| formula | symmetry | method | predicted energy gap [eV] |
|---|---|---|---|
| Y3RhGa3 | Cmcm | ML-DFT-r2SCAN | 0.0 |